Properties predicted by machine learning (not simulated directly):

According to ML-r2SCAN+rVV10, P63/mmc WSe2(0001) covered by Pna21 BiInO3(010) has a shortest nearest-neighbor distance across the interface of 3.0 angstrom.
According to ML-r2SCAN+rVV10, Cmcm Hf3AlN(001) covered by Fm-3m CaTe(100) has a shortest nearest-neighbor distance across the interface of 2.9 angstrom.
At the ML-r2SCAN+rVV10 level, P-6m2 WC(10-10) covered by I4/mmm In(110) shows a shortest nearest-neighbor distance across the interface of 2.3 angstrom.
At the ML-r2SCAN+rVV10 level, P4/mmm CoPt(001) on Fm-3m BaS(100) shows a shortest nearest-neighbor distance across the interface of 2.5 angstrom.